Surrogate-model predictions

film of β-Co(111) on rhombohedral CrBr$_{3}$(0001) by estimated r²SCAN+rVV10 (remark: this method failed a lab check: work of separation) -> work of separation 0.4 J/m²
film of cubic BAs(110) on cubic Rb$_{2}$Se(110) by estimated r²SCAN+rVV10 -> work of separation 0.6 J/m²
film of tetragonal Sr$_{4}$As$_{2}$O(101) on orthorhombic PbO(100) by estimated r²SCAN+rVV10 -> work of separation 0.6 J/m²
film of cubic Mo$_{3}$Si(100) on orthorhombic Pt$_{2}$Ge$_{3}$(201) by estimated r²SCAN+rVV10 -> work of separation 3.5 J/m²
film of cubic FeNi$_{3}$(110) on hexagonal Ru(10-10) by estimated r²SCAN+rVV10 -> work of separation 4.4 J/m²
film of orthorhombic BaPd(010) on orthorhombic Ca$_{2}$SnO$_{4}$(101) by estimated r²SCAN+rVV10 (remark: this method failed a lab check: work of separation) -> work of separation 0.8 J/m²
P63/mmc NiSb(0001) on Fm-3m Pt(110) by estimated r²SCAN+rVV10 -> work of separation 4.1 J/m²
Im-3m Cs(100) on Fm-3m SrSe(100) by estimated r²SCAN+rVV10 (remark: this method failed a lab check: work of separation) -> work of separation 0.2 J/m²